{"formula": "Sc2PtSi3", "sg": "P-1", "xc": "ML-r2SCAN", "elastic constant (C44) [GPa]": 65.0}